ML estimates (not calculations).

When HfTaAl5In4Ni6 [P3m1] is calculated with ML-DFT (r2SCAN), the 44 component of the elastic stiffness tensor in Voigt notation is 64.3 GPa.
We ran ML-DFT (r2SCAN) on TaCoRh [No. 194] and found that its 44 component of the elastic stiffness tensor in Voigt notation is 74.1 GPa.
When ScZr3C2Te2 [Cmmm] is calculated with ML-DFT (r2SCAN), the 44 component of the elastic stiffness tensor in Voigt notation is 83.8 GPa.
We ran ML-r²SCAN+U on CaMnGaF7 [No. 18] and found that its 44 component of the elastic stiffness tensor in Voigt notation is 33.9 GPa.